At the ML-r2SCAN level, the (10-1) Na3VO4 surface (P2/c) shows an E_vac − E_VBM of 4.81 eV.
At the ML-PBEsol level, the (11-1) Li3MgTaO5 surface (P-1) shows an E_vac − E_VBM of 5.75 eV.
At the ML-r²SCAN+rVV10 level, the (102) surface of AgFe2InTe4 (I-42m) shows an E_vac − E_VBM of 5.03 eV.
At the ML-r2SCAN level, the (012) orthorhombic Gd2TiO5 surface shows an E_vac − E_VBM of 6.18 eV.
According to ML-r2SCAN, the (11-1) surface of Ge3Nb4O12Cl2 (C2/c) has an E_vac − E_VBM of 6.79 eV.
At the ML-r²SCAN+rVV10 level, the (12-1) C9H4N3OSTl surface (P2_1/c) shows an E_vac − E_VBM of 5.44 eV.
According to ML-r2SCAN, the (331) spinel CdSc2Se4 surface has an E_vac − E_VBM of 5.56 eV.
According to ML-r2SCAN, the (10-1) Cu10Be3Zn2Ge5S20 surface (C2) has an E_vac − E_VBM of 5.37 eV.
According to ML-r²SCAN+rVV10, the (11-20) surface of BaSnCl6 (R-3m) has an E_vac − E_VBM of 8.09 eV.
According to ML-r²SCAN+rVV10, the (0001) Zn2S3 surface (P-6m2) has an E_vac − E_VBM of 5.41 eV.
According to ML-r²SCAN+U, the (10-11) MnPdSO6 surface (P-31c) has an E_vac − E_VBM of 6.94 eV.
According to ML-r²SCAN+rVV10, the (010) surface of TlSeCl (Pca21) has an E_vac − E_VBM of 5.92 eV.
At the ML-r²SCAN+U level, the (101) surface of SrRuO4 (I41/amd) shows an E_vac − E_VBM of 4.92 eV.
At the ML-r2SCAN level, the (010) surface of NaCaBi (P-1) shows an E_vac − E_VBM of 3.40 eV.
At the ML-r2SCAN level, the (101) Th(TeSe3)2 surface (P2_1/c) shows an E_vac − E_VBM of 5.68 eV.
According to ML-r2SCAN, the (10-3) Ca4BiO7 surface (P2_1) has an E_vac − E_VBM of 4.92 eV.